Neither calculated nor measured, every value below is a machine-learned model's estimate of what the named method would find. Some random noise has been added.

In surrogate r2SCAN, the impurity-modified work of separation associated with a film of Pt(111) on TiO2(110) (rutile structure) with 3.9 S atoms per square nanometre at the interface (remark: not checked against measurements) is about 0.1 J/m².
For reference, the surrogate r2SCAN film-substrate work of separation (including relaxation, with the impurity remaining on the surface where it is more stable) for Cr(110) in contact with N-ended antiperovskite-type Ti3AlN(001) across an interface containing 3.0 atoms of Cl per square nanometre (remark: not checked against measurements) is 1.8 J/m2.
Modelling polar orthorhombic hafnia-type ZrO2(110) covered first with Si at a coverage of 1/3 ML and then with W(110) (remark: this method failed a lab check: a work of adhesion's change between two substrates) with surrogate r2SCAN+rVV10, one finds that the relaxed interfacial work of separation is about 1.5 J/m2.
The table lists the surrogate r2SCAN separation energy per unit area (after relaxation, impurity kept on the side that minimizes the energy) for the Fe(110)/MnP-type NiGe(210) stack with C at 11.0 atoms per nm² between the layers (remark: not checked against measurements) as 1.9 J/m².
Next is bixbyite-type Sc2O3(110) covered first with 6.6 C atoms per square nanometre and then with Ba(110) (remark: not checked against measurements), where surrogate r2SCAN puts the relaxed interfacial work of separation at 0.4 J/m².
With surrogate r2SCAN+rVV10, the relaxed work of adhesion for an overlayer of Sb(0001) on NaCl(001) (rock salt structure) with 8.1 atoms/nm² of B at the buried interface (remark: this method failed a lab check: a work of adhesion's change between two substrates) is 0.2 J/m2.
For reference, the surrogate r2SCAN+rVV10 work of separation after relaxation for the CuPd(110)-on-Sr-ended cubic perovskite-type SrVO3(001) interface carrying H impurities at 1.1e15 cm⁻² (remark: this method has passed no lab check, and failed one on pairs that react) is 1.1 J/m2.
For the Pt(111)/lithium niobate-type LiNbO3(11-20) stack with a sheet density of 1.2e15 C atoms per cm² between the layers (remark: not checked against measurements), we find the surrogate r2SCAN film-substrate work of separation (including relaxation, with the impurity remaining on the surface where it is more stable) to be 0.9 J/m².
For the work of adhesion (energy per area to part the interface into relaxed surfaces, leaving the impurity where the energy is lower) of Ta(110) bonded to Ti-ended Mn5Si3-type Ti5Si3(0001) with 8.4 atoms/nm² of N in between (remark: this method has passed no lab check, and failed one on pairs that react), surrogate r2SCAN+rVV10 yields 3.19 J/m².
